Surrogate-model predictions

According to ML-predicted HSE06, Al in place of one Si atom beside substitutional Al on the C sublattice in 4H-SiC (P63mc) (remark: shallow levels aren't counted) has a transition level above valence band (0/-1) of 1.58 eV. At the ML-predicted HSE06 level, a nearest-neighbor pair of P substituting for O and Cu substituting for Zr in monoclinic ZrO2 (remark: shallow levels aren't counted) shows a thermodynamic 0/-2 level above the valence band of 3.33 eV. At the ML-estimated HSE06 level, a complex of Si at an Al site and a N interstitial in θ-Al2O3 (remark: shallow levels aren't counted) shows a +1/0 charge-state transition energy above the VBM of 2.16 eV. At the surrogate HSE06 level, Hf on Zn's site next to interstitial Fe in zinc-blende ZnSe (remark: shallow levels aren't counted) shows a thermodynamic +2/+1 level above the valence band of 1.87 eV. According to ML-estimated HSE06, an extra O atom between lattice sites next to Li substituting for Hf in monoclinic HfO2 (P21/c) (remark: shallow levels aren't counted) has a transition level above valence band (0/-1) of 1.32 eV.